Estimates for ideal, clean interfaces

Crystal  Method  Remark  Work of separation W_sep [J/m^2]
Fm-3m Co2MnSi(110) on C2/m Nb6C5(021)  ML-r2SCAN+rVV10  -  3.1
Ti(0001) deposited on ZrO₂(101) (tetragonal zirconia structure)  ML-r2SCAN+rVV10  this method failed a lab check: a work of adhesion's change between two substrates  2.9
TiO₂(100) [P4₂/mnm]/MnF₂(100) [P4₂/mnm] interface  ML-r2SCAN+rVV10  -  0.9
LaPt₂(100) [Fd-3m]/Re(10-10) [P6₃/mmc] interface  ML-r2SCAN+rVV10  -  3.5
ScRh₃(111) [Pm-3m]/Ca(100) [Fm-3m] interface  ML-r2SCAN+rVV10  -  2.3
CuAl₂(110) [I4/mcm]/ZrSi₂(021) [Cmcm] interface  ML-r2SCAN+rVV10  -  2.1
NbN(10-10) [P-6m2]/HoHg(110) [Pm-3m] interface  ML-r2SCAN+rVV10  -  2.6
WSi₂(001) [I4/mmm]/SrY₂O₄(001) [Pnma] interface  ML-r2SCAN+rVV10  this method failed a lab check: work of separation  1.8